Output of a DFT surrogate for known or invented materials

When a C_Se center in Bi₃InSn₂Se₈ [C2/m, No. 12] is calculated with ML-HSE06 (remark: further charges may be stable), the (0/1-) charge transition level below the CBM is 0.45 eV.
We ran ML-r2SCAN+rVV10 with HSE06 band edges on C on As's site in SiAs2 [Pbam] (remark: further charges may be stable) and found that its (0/1-) charge transition level below the CBM is 1.22 eV.
When a Ni_Zr center in Zr₃P₄ [I4̄3d, No. 220] is calculated with ML-r2SCAN with HSE06 band edges (remark: further charges may be stable), the (0/1-) charge transition level below the CBM is 0.49 eV.
We ran ML-r2SCAN+rVV10 with HSE06 band edges on a V_Cd center in cadmium tin nitride (CdSnN₂) [I4̄2d, No. 122] (remark: further charges may be stable) and found that its (0/1-) charge transition level below the CBM is 0.10 eV.
When a Hᵢ center in dilithium peroxide (Li₂O₂) [P6₃/mmc, No. 194] is calculated with ML-r2SCAN with HSE06 band edges (remark: further charges may be stable), the (0/1-) charge transition level below the CBM is 2.83 eV.
We ran ML-HSE06 on an Oᵢ center in Ga₂Al₂SiO₈ [C2/m, No. 12] (remark: further charges may be stable) and found that its (0/1-) charge transition level below the CBM is 2.62 eV.
We ran ML-HSE06 on As on O's site in ErZnAsO [P4/nmm] (remark: further charges may be stable; 4f levels left out) and found that its (0/1-) charge transition level below the CBM is 0.56 eV.
We ran ML-DD-RSH-CAM on a Li_Cd center in Cu₂CdSiTe₄ [I4̄2m, No. 121] (remark: further charges may be stable) and found that its (0/1-) charge transition level below the CBM is 1.33 eV.
We ran ML-HSE06 on a Br_S center in YScS₃ [C2/m, No. 12] (remark: further charges may be stable) and found that its (0/1-) charge transition level below the CBM is 0.01 eV.
We ran ML-r2SCAN with HSE06 band edges on a Fᵢ center in Ba₃ZrF₁₀ [Cmcm, No. 63] (remark: further charges may be stable) and found that its (0/1-) charge transition level below the CBM is 6.15 eV.
When a N_Sb center in GaIn₂Sb₃ [Cc, No. 9] is calculated with ML-r2SCAN+rVV10 with HSE06 band edges (remark: further charges may be stable), the (0/1-) charge transition level below the CBM is 0.01 eV.
We ran ML-r2SCAN+rVV10 with HSE06 band edges on a N_Sb center in In₂AlSb₃ [I4̄m2, No. 119] (remark: further charges may be stable) and found that its (0/1-) charge transition level below the CBM is 0.24 eV.
When a V_S center in Ag₂Ga₂SSe₃ [C2, No. 5] is calculated with ML-DD-RSH-CAM (remark: further charges may be stable), the (0/1-) charge transition level below the CBM is 0.35 eV.
When a N_O center in stibiotantalite (TaSbO₄) is calculated with ML-HSE06 (remark: further charges may be stable), the (0/1-) charge transition level below the CBM is 3.19 eV.
When Te vacancy in Mg2CdTe2S [Cmc21] is calculated with ML-r2SCAN with HSE06 band edges (remark: further charges may be stable), the (0/1-) charge transition level below the CBM is 0.22 eV.
We ran ML-r2SCAN with HSE06 band edges on a Gd_Pd center in YPdF₅ [P1̄, No. 2] (remark: further charges may be stable; 4f levels left out) and found that its (0/1-) charge transition level below the CBM is 0.70 eV.
When interstitial Ga in Y4GaN5 [P21/c] is calculated with ML-DD-RSH-CAM (remark: further charges may be stable), the (0/1-) charge transition level below the CBM is 0.12 eV.
When interstitial P in GaAl3P4 [P-43m] is calculated with ML-r2SCAN with HSE06 band edges (remark: further charges may be stable), the (0/1-) charge transition level below the CBM is 0.78 eV.
When a Vac_V center in YV₃O₉ [P2₁/m, No. 11] is calculated with ML-r2SCAN with HSE06 band edges (remark: further charges may be stable), the (0/1-) charge transition level below the CBM is 1.98 eV.
When an As_Ge center in Ge₇Si₂₅ [P1, No. 1] is calculated with ML-r2SCAN with HSE06 band edges (remark: further charges may be stable), the (0/1-) charge transition level below the CBM is 0.01 eV.
We ran ML-HSE06 on a Ga_Sb center in MgSbS₂Cl [Pnma, No. 62] (remark: further charges may be stable) and found that its (0/1-) charge transition level below the CBM is 0.65 eV.
When a Zr_La center in LaAl₃(BO₃)₄ [R32, No. 155] is calculated with ML-HSE06 (remark: further charges may be stable), the (0/1-) charge transition level below the CBM is 0.93 eV.
When a N_O center in YCoOSe [P4/nmm, No. 129] is calculated with ML-r2SCAN with HSE06 band edges (remark: further charges may be stable), the (0/1-) charge transition level below the CBM is 1.44 eV.
We ran ML-r2SCAN with HSE06 band edges on an As_Se center in Cu₆Zn₃Sn₃Se₄S₈ [Cm, No. 8] (remark: further charges may be stable) and found that its (0/1-) charge transition level below the CBM is 0.61 eV.